# Learned estimates of DFT results for real and hypothetical materials (not calculations)

rhombohedral CuY8Te4O3 in R-3m, rhombohedral; ML-r2SCAN+rVV10; ρ × λ (best axis) 27 ×10⁻¹⁶ Ω m²
BaMg3Te4 in P63/mmc, at 300 K; ML-r2SCAN+rVV10; frequency at 50% cumulative lattice thermal conductivity 48 cm-1
MgMnO3 in R-3; ML-PBEsol+U; double refraction 0.40
triclinic Ga31ScO48 in P1, triclinic; ML-r2SCANh; mass density 6.1 g/cm3